Crystal; Method; Remark; Electron barrier [eV]
film of tetragonal FePd (100) on hexagonal LaSeF (10-10); ML-r²SCAN+rVV10 with HSE06 band edges; this method failed a lab check; 0.4
film of rhombohedral Y₂C (10-14) on orthorhombic GeSe (100); ML-r²SCAN+rVV10 with HSE06 band edges; this method failed a lab check; 0.3
film of fcc Cu (100) on trigonal CaMg₂Bi₂ (0001); ML-r²SCAN+rVV10 with HSE06 band edges; this method failed a lab check; 0.5
film of cubic FeCo (110) on hexagonal GaN (0001)A, fit 3; ML-r²SCAN+rVV10 with HSE06 band edges; this method failed a lab check; 1.5